Machine-learning estimates, not calculations

zinc-blende GaSb, Sr on the Ga site beside P in place of one Sb atom | ML-estimated HSE06 | binding energy of the neutral pair 0.51 eV
monoclinic HfO2, niobium substituting for hafnium beside niobium substituting for hafnium | surrogate HSE06 | fixed-charge binding energy for Nb_Hf(-1) + Nb_Hf(-1) → Nb_Hf–Nb_Hf(-2) -0.09 eV
crystalline InGaZnO4, with Ga and Zn ordered in rows, P-on-Ga substitution immediately neighbouring the Li-on-In substitution | ML-HSE06 | pair binding energy for a Fermi level at the conduction band's bottom 1.25 eV
zinc-blende ZnTe, N interstitial beside Cd replacing a Zn atom | ML-HSE06 | neutral binding energy 0.15 eV